Neural-network predictions for real and hypothetical materials (not first-principles results):

ML-r2SCAN, quasi-harmonic to first order predicts that Nd₂Ti₃O₈I₂ (space group Pbcn, #60) has an αV/3 at 300 K (r2SCAN) of 10.1 ppm/°C.

ML-r2SCAN meta-GGA gives ScGa₂Al (space group P3̄m1, #164) a mean linear CTE at 300 K of 15.3 ppm/°C.

ML-r2SCAN, quasi-harmonic to first order predicts that HoZr₂VSn₆O₂₀ (space group I4₁/amd, #141) has an αV/3 at 300 K (r2SCAN) of 5.4 ppm/°C.

ML-r2SCAN meta-GGA gives Mo5B3 (space group I4/mcm) a mean linear CTE at 300 K of 5.6 ppm/°C.